However they are worded, all statements below give machine-learned estimates of the named method's results, not calculations or measurements. Some random noise has been added.

The predicted neutral-state binding energy for an extra Cu atom between lattice sites and substitutional Sb on the O site in adjacent positions in the LaAlO3 (R-3c) lattice, using ML-predicted HSE06, is 3.59 eV.
Evaluating the impurity-modified work of separation for the Ni(111)/ZnTiO3(0001) (ilmenite structure) junction incorporating 6.0 atoms/nm² of H (remark: not checked against measurements) with ML-predicted r2SCAN gives about 0.47 J/m².
The ML-predicted r2SCAN+rVV10 number for the relaxed separation energy per unit area of W-ended tungsten carbide-type WC(0001) covered first with O impurities at 3.4e14 cm⁻² and then with Os(0001) (remark: this method has passed no lab check, and failed one on pairs that react) is 3.75 J/m2.
At the ML-predicted HSE06 level, the pair binding energy for the Cd-on-Si substitution in the first coordination shell of one vanadium atom in place of a host Si atom in SiGe (remark: all defects neutral) is 1.0 eV.
Density functional theory with ML-predicted HSE06 puts the pairwise binding energy for Ta substituting for Si immediately neighbouring In at a site normally held by Si in silicon (remark: all defects neutral) at 2.0 eV.
For a system consisting of an interstitial O atom in the first coordination shell of a single La atom replacing Ga in zinc-blende GaSb, the ML-predicted HSE06 neutral-pair binding energy is about 1.9 eV.
With ML-predicted HSE06, the incremental binding energy (separate cluster and interstitial minus the combined complex, all neutral) for a cluster of two Si substituted next to a vacancy in Ge (Fd-3m) after capturing Mo at an interstitial site is 4.0 eV.
Based on ML-predicted r2SCAN, the separation energy per unit area (after relaxation, impurity kept on the side that minimizes the energy) for the Sb(0001)-on-Ta-ended ε-Fe2N-type Ta2N(0001) interface carrying 5.5 B atoms per square nanometre (remark: not checked against measurements) is estimated at 1.7 J/m2.
System: a single Li atom replacing Si adjacent to substitutional Sc on the Si site in Si; functional: ML-predicted HSE06; pair binding energy (energy of the isolated neutral defects minus that of the neutral pair): 3.0 eV.
ML-predicted r2SCAN+rVV10 predicts the film-substrate work of separation (including relaxation, with the impurity remaining on the surface where it is more stable) for NbB(111) (CrB structure) covered first with 0.50 ML of C and then with Zn(0001) (remark: this method has passed no lab check, and failed one on pairs that react) to be 0.97 J/m2.
Method: ML-predicted r2SCAN+rVV10; property: interfacial work of separation (both surfaces relaxed, impurity retained by the one that binds it more strongly); structure: the V(110)-on-La2SiO5(-101) (X1 oxyorthosilicate structure) interface carrying 4.1 atoms of H per square nanometre (remark: this method failed a lab check: a work of adhesion's change between two substrates); value: 1.67 J/m2.
ML-predicted r2SCAN | an interface holding B impurities at 1.2e15 cm⁻² between W(110) and SrO-ended cubic perovskite-type SrTiO3(001) (remark: not checked against measurements) | relaxed separation work | about 1.2 J/m²
